Properties predicted by machine learning for known or invented materials.

SrFeSi2O6 (P4/m) was studied in ML-HSE06, where its high-frequency dielectric constant equals 2.84.
Within ML-r2SCAN+rVV10, glassy 49.1Li2O·39.6Al2O3·11.3HfO2 (remark: a learned potential made the glass) is found to have a Young modulus of 103 GPa.
A neutral silicon-site vacancy (V_Si) in S3Si (P-4m2) (Si-rich) was studied in ML-r²SCAN, where its defect formation enthalpy ΔH_f equals 3.74 eV.
Within ML-r2SCAN+U, Y2ThSiON4 (Cmc21) (at 300 K) is found to have an isotopically pure lattice thermal conductivity of 4.4 W m-1 K-1.
Within ML-r²SCAN, Be2ZnPo3 (Fdd2) is found to have a formation energy per atom of -0.21 eV atom⁻¹.
NH4CdBr3 (Pnma) was studied in ML-r2SCAN+rVV10, where its hole effective mass equals 2.33 m0.
RbLiHf6O8 (I4/mmm) was studied in ML-r²SCAN, where its formation energy per atom equals -2.75 eV atom⁻¹.
ordered Ga1.5Al0.5Cl3 (Cmc21) was studied in ML-r2SCAN+rVV10, where its hole effective mass equals 2.45 m0.
Sulfur diffusing interstitially in Sb2AsS2 (C2/m) (path: the easiest) was studied in ML-r2SCAN on a learned potential's paths, where its activation energy for migration equals 0.36 eV.
Within an ML model of a dielectric-dependent hybrid + spin-orbit coupling, the PbSnO3–LaxY1−xScO3 (x = 0.5) heterointerface on La0.5Bi0.5In0.5Lu0.5O3(001) (remark: this method failed a lab check) is found to have a valence-band edge of the first layer above that of the second layer of 0.48 eV.
ZrRu on β-Ga2O3(-201) was studied in ML-r2SCAN with HSE06 band edges (remark: this method failed a lab check), where its barrier height Φ_Bn equals -0.20 eV.
Within ML-r²SCAN, the (0001) glaserite-type K1.5Na0.5CrO4 surface is found to have an ionization potential of 5.92 eV.
Al2Ge2O7(11-1)/CuAlS2(103) was studied in ML-r2SCAN+rVV10 with HSE06 band edges, where its valence-band edge of the film above that of the substrate equals -3.16 eV.
the β-AlInxGa1−xO3 (x = 0.25)–β-Al1.25In0.5Ga0.25O3 heterointerface on β-Al0.75In0.5Ga0.75O3(−201) was studied in an ML model of a dielectric-dependent hybrid + spin-orbit coupling (remark: this method failed a lab check), where its conduction-band edge of the second layer above that of the first layer equals 0.09 eV.
Europium substituting for zinc (Eu_Zn) in ordered Cd0.875Zn0.125Te (F-43m) was studied in ML-r2SCAN+rVV10 with HSE06 band edges (remark: further charges may be stable), where its trap level E_t − E_v (+/0) equals 0.28 eV.
Within ML-r2SCAN+rVV10, glassy Ge20As25Te29S26 (remark: a learned potential made the glass) is found to have a Young modulus of 20.8 GPa.